Estimates from a network trained on simulations for possibly hypothetical materials (not simulated directly)

Ba3MgTa2O9 [P-3m1, #164], Er substitutional on Ta
functional: ML-hybrid DFT (HSE06)
remark: further charges may be stable; 4f levels left out
charge-state transition level (0/+) referenced to the VBM: 0.55 eV

PtSi3As2 [P1], Mo on As's site
functional: ML-hybrid DFT (HSE06)
remark: further charges may be stable
charge-state transition level (0/+) referenced to the VBM: 0.11 eV

antifluorite Li2O, N substitutional on O
functional: ML-hybrid DFT (HSE06)
remark: further charges may be stable
charge-state transition level (0/+) referenced to the VBM: 1.13 eV

Cu3NbTe4 [P-43m, #215], F substitutional on Te
functional: ML-r2SCAN+rVV10 with HSE06 band edges
remark: further charges may be stable
charge-state transition level (0/+) referenced to the VBM: 1.04 eV

LuYCu2O4 [R-3m, #166], Lu self-interstitial
functional: ML-r2SCAN with HSE06 band edges
remark: further charges may be stable
charge-state transition level (0/+) referenced to the VBM: 2.75 eV

Hf3ZrO8 [P1, #1], F substitutional on O
functional: ML-r2SCAN with HSE06 band edges
remark: further charges may be stable
charge-state transition level (0/+) referenced to the VBM: 5.17 eV

Na5SbS4 [Cmc2_1, #36], Sb-on-S antisite
functional: ML-r2SCAN with HSE06 band edges
remark: further charges may be stable
charge-state transition level (0/+) referenced to the VBM: 0.86 eV

Al2SiO2N2 [P4122], Sc on N's site
functional: ML-DD-RSH-CAM
remark: further charges may be stable
charge-state transition level (0/+) referenced to the VBM: 4.65 eV

CdSnF6 [R-3, #148], Cl substitutional on Sn
functional: ML-r2SCAN with HSE06 band edges
remark: further charges may be stable
charge-state transition level (0/+) referenced to the VBM: 2.98 eV

Ti3O3N2 [Cm, #8], In substitutional on O
functional: ML-r2SCAN with HSE06 band edges
remark: further charges may be stable
charge-state transition level (0/+) referenced to the VBM: 2.62 eV

Mg3AlP3 [Pnma, #62], Al-on-P antisite
functional: ML-DD-RSH-CAM
remark: further charges may be stable
charge-state transition level (0/+) referenced to the VBM: 0.74 eV

Cd2ThO4 [P4_122, #91], missing O atom
functional: ML-hybrid DFT (HSE06)
remark: further charges may be stable
charge-state transition level (0/+) referenced to the VBM: 2.54 eV

Cd4S3O [P-43m, #215], S-on-Cd antisite
functional: ML-hybrid DFT (HSE06)
remark: further charges may be stable
charge-state transition level (0/+) referenced to the VBM: 0.91 eV

Hf2ON2 [I4/mmm, #139], Nb substitutional on Hf
functional: ML-hybrid DFT (HSE06)
remark: further charges may be stable
charge-state transition level (0/+) referenced to the VBM: 2.46 eV

BaCa5S6 [C2/m, #12], La substitutional on Ba
functional: ML-r2SCAN+rVV10 with HSE06 band edges
remark: further charges may be stable
charge-state transition level (0/+) referenced to the VBM: 3.21 eV

Cd2SnSiAs4 [I-4, #82], Sb substitutional on Sn
functional: ML-DD-RSH-CAM
remark: further charges may be stable
charge-state transition level (0/+) referenced to the VBM: 0.99 eV

Sr3Al2N4 [Pmc2_1, #26], Cu substitutional on Al
functional: ML-hybrid DFT (HSE06)
remark: further charges may be stable
charge-state transition level (0/+) referenced to the VBM: 0.44 eV

In4Ga2SiSn2Se10S5 [P-43m], Br on Se's site
functional: ML-hybrid DFT (HSE06)
remark: further charges may be stable
charge-state transition level (0/+) referenced to the VBM: 1.73 eV

InGa2As3 [Cc, #9], As-on-In antisite
functional: ML-hybrid DFT (HSE06)
remark: further charges may be stable
charge-state transition level (0/+) referenced to the VBM: 0.74 eV

K4ZnAs2 [R-3m, #166], Ba substitutional on K
functional: ML-r2SCAN+rVV10 with HSE06 band edges
remark: further charges may be stable
charge-state transition level (0/+) referenced to the VBM: 1.35 eV

CuAlTe2 [I-42d, #122], Si substitutional on Al
functional: ML-r2SCAN+rVV10 with HSE06 band edges
remark: further charges may be stable
charge-state transition level (0/+) referenced to the VBM: 1.18 eV

Ca5VP4 [R-3m, #166], vanadium-on-P antisite
functional: ML-r2SCAN+rVV10 with HSE06 band edges
remark: further charges may be stable
charge-state transition level (0/+) referenced to the VBM: 0.60 eV

Sr2In2O5 [Ima2, #46], Sn substitutional on In
functional: ML-DD-RSH-CAM
remark: further charges may be stable
charge-state transition level (0/+) referenced to the VBM: 3.46 eV

AlN [P6_3mc, #186], B substitutional on Al
functional: ML-r2SCAN with HSE06 band edges
remark: further charges may be stable
charge-state transition level (0/+) referenced to the VBM: 0.53 eV